Machine-learning estimates, not calculations

Calculations on LiPb (11-20) deposited on K2PtCl6 (110) with surrogate r2SCAN+rVV10 (remark: this method failed a lab check: work of separation) yield a work of interfacial separation of 1 J/m².
With surrogate r2SCAN+rVV10, we obtain for Nb2GaC (10-10) deposited on MgAu (110) a work of interfacial separation of 1.9 J/m².
With surrogate r2SCAN+rVV10, we obtain for CuGaSe2 (110) deposited on LiZnP (110) a work of interfacial separation of 1.3 J/m².
With surrogate r2SCAN+rVV10, we obtain for Fm-3m NdSe(100) on Fm-3m Rh(111) a work of interfacial separation of 2.9 J/m².
With surrogate r2SCAN+rVV10, we obtain for Pm-3m Ni3Si(100) on P21/m TaSe3(10-2) a work of interfacial separation of 2.4 J/m².
With surrogate r2SCAN+rVV10, we obtain for CoSi2 (111) deposited on CaWO4 (112) (remark: this method failed a lab check: work of separation) a work of interfacial separation of 0.8 J/m².
With surrogate r2SCAN+rVV10, we obtain for K3OI (110) deposited on La2Zr2O7 (110) a work of interfacial separation of 0.6 J/m².
With surrogate r2SCAN+rVV10, we obtain for SrO (100) deposited on MgCl2 (0001) a work of interfacial separation of 0.2 J/m².
With surrogate r2SCAN+rVV10, we obtain for I4/mmm MoSi2(101) on I41md NbAs(103) a work of interfacial separation of 2.2 J/m².
With surrogate r2SCAN+rVV10, we obtain for Fm-3m Co2FeAl(110) on P21/m TaSe3(001) a work of interfacial separation of 1.8 J/m².
With surrogate r2SCAN+rVV10, we obtain for Ta2N (11-2-1) deposited on Nb3B2 (111) a work of interfacial separation of 5.1 J/m².
Calculations on Ti (0001) bonded to ZnF2 (110) with surrogate r2SCAN+rVV10 (remark: this method failed a lab check: a work of adhesion's change between two substrates) yield a work of separation (WoS) of 2.3 J/m².
Calculations on Po (100) deposited on MoSi2 (001) with surrogate r2SCAN+rVV10 yield a work of interfacial separation of 1.7 J/m².
With surrogate r2SCAN+rVV10, we obtain for Rh (111) deposited on LiI (100) (remark: this method failed a lab check: work of separation) a work of interfacial separation of 0.8 J/m².
Calculations on V3Sb (111) deposited on FeNi3 (100) with surrogate r2SCAN+rVV10 yield a work of interfacial separation of 4.5 J/m².
Calculations on NbAu2 (11-20) deposited on Cu2ZnSiTe4 (001) with surrogate r2SCAN+rVV10 (remark: this method failed a lab check: work of separation) yield a work of interfacial separation of 1.6 J/m².